Within ML-r2SCAN+rVV10 with HSE06 band edges, MoSSe monolayer (S side down) on an IrO2 (110) electrode (remark: this method failed a lab check) is found to have an electron Schottky barrier of 1.15 eV. GaS monolayer on a Pt3Sn (111) electrode was studied in ML-r2SCAN+rVV10 with HSE06 band edges (remark: this method failed a lab check), where its electron Schottky barrier equals 1.18 eV. monolayer HfSe2 on Zn(10-10) was studied in ML-r2SCAN+rVV10 with HSE06 band edges (remark: this method failed a lab check), where its electron Schottky barrier equals 0.24 eV. SnO monolayer on a Mo (110) electrode was studied in ML-r2SCAN+rVV10 with HSE06 band edges (remark: this method failed a lab check), where its electron Schottky barrier equals 1.77 eV. Within ML-r2SCAN+rVV10 with HSE06 band edges, SnSe monolayer on a Zn (10-10) electrode (remark: this method failed a lab check) is found to have an electron Schottky barrier of 0.74 eV. Within ML-r2SCAN+rVV10 with HSE06 band edges, SnO monolayer on an Au (111) electrode (remark: this method failed a lab check) is found to have an electron Schottky barrier of 1.49 eV. monolayer Bi2Se3 on Mo(111) was studied in ML-r2SCAN+rVV10 with HSE06 band edges (remark: this method failed a lab check), where its electron Schottky barrier equals -0.56 eV. monolayer HfSe2 on Ta2Se was studied in ML-r2SCAN+rVV10 with HSE06 band edges (remark: this method failed a lab check), where its electron Schottky barrier equals 0.18 eV.